Surrogate-model predictions

orthorhombic BaCl2(100) with a trigonal AgScSe2(0001) overlayer | surrogate r²SCAN+rVV10 | work of separation: 0.4 J/m²
cubic CeO2(111) with a cubic RhSi(111) overlayer | surrogate r²SCAN+rVV10 (remark: this method failed a lab check: work of separation) | work of separation: 1.9 J/m²
tetragonal V5Si3(101) with a hexagonal NbAu2(10-11) overlayer | surrogate r²SCAN+rVV10 | work of separation: 3.5 J/m²
zinc-blende ZnTe(100) with a cubic HfPdSn(110) overlayer | surrogate r²SCAN+rVV10 | work of separation: 1.2 J/m²
Pnma NaMgF3(010) on P-43m Cu3TaS4(100) | surrogate r²SCAN+rVV10 | work of separation: 0.6 J/m²
hexagonal Y5Ge3(10-10) with a cubic TaN(100) overlayer | surrogate r²SCAN+rVV10 | work of separation: 2.3 J/m²
tetragonal LaCuOSe(101) with a trigonal SrMg2Sb2(0001) overlayer | surrogate r²SCAN+rVV10 | work of separation: 0.9 J/m²
tetragonal Ba2ZnN2(001) with a rock-salt InTe(100) overlayer | surrogate r²SCAN+rVV10 (remark: this method failed a lab check: work of separation) | work of separation: 0.8 J/m²